interface of Al₀.₈₇₅Ga₀.₁₂₅P₀.₉₃₇₅Sb₀.₀₆₂₅ with SiGe (Ge fraction 0.6875) on a (110) GaAs₀.₃₄P₀.₆₆ substrate by ML-HSE06 + spin-orbit coupling (remark: this method failed a lab check) => Ec(Si₀.₃₁₂₅Ge₀.₆₈₇₅) - Ec(Al₀.₈₇₅Ga₀.₁₂₅P₀.₉₃₇₅Sb₀.₀₆₂₅) 0.16 eV
Zr2Mn3Nb2VRh2 in P1 by ML-DFT-r2SCAN => enthalpy of formation -0.27 eV per atom
(101) MgV₃Si₂O₈ surface in C2/c by ML-DFT-r2SCAN => surface formation energy 1.70 J/m2
monoclinic Ga₂Se₃(010)/orthorhombic Sr₃As₄(010) interface, lattice match 2 by ML-r2SCAN+rVV10 (remark: this method failed a lab check) => interface separation energy 0.79 J/m2
cubic Mo(110)/orthorhombic Sr₂Sn(100) contact by ML-r2SCAN+rVV10 with HSE06 band edges (remark: this method failed a lab check) => Schottky barrier height for electrons 0.00 eV
Cu₃Ge₂Se₂ in R3̄m, neutral vacancy on the Cu sublattice (V_Cu), Cu-rich by ML-DFT-r2SCAN => formation enthalpy -0.10 eV
(001) FeNi₃Rh surface in P1 by ML-r2SCAN+rVV10 => work function φ 4.83 eV
Cu₂SiSe₃ in Imm2 by ML-optB86b-vdW => enthalpy of formation -0.27 eV per atom
(100) Ge₂Te₃ surface in P2₁/c by ML-r2SCAN+rVV10 => ionization potential 5.16 eV
Zr28AlBi6Sb8 in I422 by ML-DFT-r2SCAN => estimated band gap 0.00 eV
Zn(0001) contact to 1L-GeSe by ML-r2SCAN+rVV10 => unrelaxed work of adhesion 0.59 J/m2
SrGaO2Cl in C2/m by ML-r2SCAN+rVV10 => electron band mass 0.41 m0